{"formula": "amorphous Hf71P14Cr15", "xc": "ML-DFT (r2SCAN)", "remark": "a learned potential made the glass", "formation energy [eV per atom]": -0.24}
{"formula": "amorphous silicon-nitrogen-hydrogen (52 at.% Si, 26 at.% N and 22 at.% H, ρ = 2.355 g/cm³)", "xc": "ML-r2SCAN+rVV10", "remark": "a learned potential made the glass", "formation energy [eV per atom]": -0.36}
{"formula": "TiAl3", "sg": "P63/mmc", "xc": "ML-DFT (r2SCAN)", "shear modulus μ [GPa]": 75}
{"formula": "Mg-Ni-Sn-Rh compound Mg4Ni4Sn3Rh4", "sg": "#166", "xc": "ML-DFT (r2SCAN)", "shear modulus μ [GPa]": 56}
{"formula": "orthorhombic V6Si5 (010) contact to hexagonal BN (0001)", "xc": "ML-r2SCAN+rVV10 with HSE06 band edges", "remark": "this method failed a lab check", "Φ_Bn [eV]": 2.67}
{"formula": "amorphous P0.59Fe0.24B0.17", "xc": "ML-DFT (r2SCAN)", "remark": "a learned potential made the glass; the modulus is about 15% above a fully relaxed glass's", "Young's modulus [GPa]": 127}
{"formula": "monolayer HfSe2 on Al(110)", "xc": "ML-r2SCAN+rVV10 with HSE06 band edges", "remark": "this method failed a lab check", "Φ_Bn [eV]": 0.20}
{"formula": "thallium calcium tin oxide (Tl2CaSnO6)", "sg": "#146", "xc": "ML-DFT (r2SCAN)", "average linear thermal expansion coefficient at 300 K [ppm/°C]": 7.5}